Estimated by a model fitted to DFT

[ML-r²SCAN+rVV10] cubic MgAu (110)/tetragonal WSi2 (110) stack: work of interfacial separation = 2.3 J/m2
[ML-r²SCAN+rVV10] Immm V3B4(001) on I-4 ZnIn2Se4(100) (remark: this method failed a lab check: work of separation): work of interfacial separation = 2.1 J/m2
[ML-r²SCAN+rVV10] Pm-3n Nb3Ge(111) on Pnma MoGe2(001): work of interfacial separation = 4.3 J/m2
[ML-r²SCAN+rVV10] cubic MgAg (110)/tetragonal TaP (103) stack: work of interfacial separation = 1.8 J/m2
[ML-r²SCAN+rVV10] Fm-3m Ir(111) on I4/mmm NbGa3(101): work of interfacial separation = 4.5 J/m2
[ML-r²SCAN+rVV10] hexagonal Hf (10-10)/cubic YPt3 (100) stack: work of interfacial separation = 5.5 J/m2
[ML-r²SCAN+rVV10] ReO3 (110) (rhenium trioxide structure) with a Pt (001) overlayer (remark: this method has passed no lab check, and failed one on pairs that react): work of separation (WoS) = 0.8 J/m2
[ML-r²SCAN+rVV10] P-3m1 Sb2Te(0001) on Cmc21 K2Se3(110) (remark: this method failed a lab check: work of separation): work of interfacial separation = 0.3 J/m2
[ML-r²SCAN+rVV10] hexagonal BaAg5 (0001)/cubic LaNi2 (111) stack: work of interfacial separation = 2 J/m2
[ML-r²SCAN+rVV10] monoclinic TaSb2 (001)/tetragonal NbP (101) stack: work of interfacial separation = 3 J/m2
[ML-r²SCAN+rVV10] cubic ThSe (100)/cubic NbC (100) stack: work of interfacial separation = 1.5 J/m2
[ML-r²SCAN+rVV10] tetragonal W2B (001)/orthorhombic RuGa2 (001) stack (remark: this method failed a lab check: work of separation): work of interfacial separation = 4.6 J/m2
[ML-r²SCAN+rVV10] trigonal CaMg2N2 (0001)/tetragonal PbBrF (001) stack: work of interfacial separation = 0.3 J/m2
[ML-r²SCAN+rVV10] cubic TaIr3 (111)/tetragonal YSi2 (001) stack: work of interfacial separation = 4 J/m2
[ML-r²SCAN+rVV10] tetragonal Ba2ZnN2 (101)/tetragonal PdS (001) stack: work of interfacial separation = 1.6 J/m2
[ML-r²SCAN+rVV10] tetragonal Pt2Si (100)/cubic Na (100) stack: work of interfacial separation = 1.9 J/m2
[ML-r²SCAN+rVV10] TaC (110) (rock salt structure) with a Sr (001) overlayer (remark: this method has passed no lab check, and failed one on pairs that react): work of separation (WoS) = 2.7 J/m2
[ML-r²SCAN+rVV10] cubic Pt (111)/rhombohedral CaCN2 (01-12) stack (remark: this method failed a lab check: work of separation): work of interfacial separation = 1 J/m2
[ML-r²SCAN+rVV10] Pnma LaAsTe(001) on P-4m2 Si3Ge(112) [diamond structure (110)]: work of interfacial separation = 1.2 J/m2
[ML-r²SCAN+rVV10] cubic NbIr3 (111)/GaSe (0001) (P63/mmc) stack (remark: this method failed a lab check: work of separation): work of interfacial separation = 1.2 J/m2
[ML-r²SCAN+rVV10] cubic Ag (100)/cubic CdO (100) stack (remark: this method failed a lab check: work of separation): work of interfacial separation = 1.2 J/m2
[ML-r²SCAN+rVV10] trigonal Ti3O (0001)/rhombohedral CdCl2 (0001) stack (remark: this method failed a lab check: work of separation): work of interfacial separation = 2.2 J/m2
[ML-r²SCAN+rVV10] orthorhombic TaNi3 (001)/cubic SrPd2 (111) stack: work of interfacial separation = 2.5 J/m2
[ML-r²SCAN+rVV10] Im-3m Ta(110) on Pm-3m KMgH3(110) (remark: this method failed a lab check: work of separation): work of interfacial separation = 1.7 J/m2